Surrogate-model predictions for materials that may not exist

The sodium interstitial (Na_i) in calciotantite (Ta4CaO11) was studied in an ML model of the study of a defect (r2SCAN, against HSE06's band edges, with one trapped carrier's self-interaction removed) (remark: further charges may be stable), where its defect formation energy for a midgap Fermi level, minimized over the allowed atomic chemical potentials equals -0.67 eV.

Within ML-r²SCAN, ScSi2Bi4AuO15 (#156) is found to have a shear modulus G of 54 GPa.

The (Al_Ta + Ta_Al) defect complex in TaAlMgO5 (#63) (charge: 0) was studied in ML-r²SCAN, where its energy cost of swapping two nearby atoms equals 1.48 eV.

Within ML-r2SCAN+rVV10, Be3MgKSb3 (#25) is found to have a hole eff. mass of 0.34 m₀.

Within ML-r²SCAN, Pd8In12ThSr (#187) is found to have a B_0 of 91 GPa.

Within ML-r2SCAN+rVV10, ZrY2SrSe6 (#43) is found to have a predicted band gap E_g of 1.52 eV.

Within ML-r2SCAN+rVV10, La3Sb3N (#12) is found to have a ΔE_f of -1.30 eV per atom.

Within ML-r²SCAN, Pd3GaRu2 (#38) is found to have a B_0 of 209 GPa.

In0.6875Al0.3125As0.5625Sb0.4375/Al0.5Ga0.5As0.375Sb0.625, (001) orientation, at the in-plane lattice constant of In0.3125Ga0.6875As was studied in ML-HSE06 + SOC (remark: this method failed a lab check), where its CBO (second layer − the first layer) equals 0.44 eV.

Within ML-r²SCAN, strontium niobium oxynitride (#99) is found to have an electron band mass of 0.52 m₀.

Within ML-r²SCAN, MgCu2/GaSb (110) is found to have an areal energy density of the interface of 0.51 J m⁻².

Within ML-HSE06 + SOC, Si0.75Ge0.25/Si0.9375Ge0.03125Sn0.03125, (001) orientation, at the in-plane lattice constant of Si0.5Ge0.5 (remark: this method failed a lab check) is found to have a CBO (second layer − the first layer) of -0.11 eV.

Within ML-r2SCAN+rVV10 with HSE06 band edges, Cu (111) in contact with orthorhombic perovskite-type SrHfO3 (001) is found to have a Φ_Bn of 2.14 eV.

Within ML-HSE06, P on Si's site in Ga4SiO8 (C2/m) (remark: further charges may be stable) is found to have a charge-state transition level (+1/0) referenced to the VBM of 4.14 eV.

Within ML-r²SCAN, a (110)-oriented Sn3AgSc4 surface (#123) is found to have a surface formation energy of 0.95 J m⁻².

Within ML-r²SCAN, Cl in Al at 800 K is found to have an intergranular segregation free energy of -1.39 eV.

NbAs2 (001) [C2/m] on W5Si3 (101) [I4/mcm] was studied in ML-r2SCAN+rVV10 (remark: this method failed a lab check), where its interface separation energy equals 3.76 J m⁻².

Within ML-r²SCAN, SnAgVSe3S2 (#62) is found to have an electron band mass of 2.46 m₀.

a-SiO2/(Be,Bi)O_x/a-HfO2 (Be:Bi = 75:25 in the interlayer) was studied in ML-r²SCAN (remark: a learned potential made the glass; this method failed a lab check; the HfO2 is largely crystalline), where its V_th shift equals -0.178 V.

F on Te's site in Cu2HfTe3 (C2/m) was studied in ML-HSE06 (remark: further charges may be stable), where its charge-state transition level (+1/0) referenced to the VBM equals 0.51 eV.

Within ML-r2SCAN+rVV10 with HSE06 band edges, a sodium substitutional on cadmium (NaCd) in CdAg2SiSe3S (#8) (growth conditions giving the lowest defect formation energy) (remark: further charges may be stable) is found to have a formation energy with the Fermi level at midgap of 0.09 eV.

glassy SiAlON (22.2 at.% Si, 16.7 at.% Al, 44.6 at.% O and 16.5 at.% N) was studied in ML-r2SCAN+rVV10 (remark: a learned potential made the glass), where its Young modulus equals 141 GPa.

Within ML-r2SCAN+rVV10 with HSE06 band edges, Fe (110) [Im-3m] deposited on RbGeI3 (110) [Pm-3m] (remark: this method failed a lab check) is found to have a Φ_Bn of 0.68 eV.

Within ML-r2SCAN with HSE06's shift, amorphous Si70La23Sr7 oxide (remark: a learned potential made the glass; this method failed a lab check) is found to have a predicted E_g (Tauc) of 6.55 eV.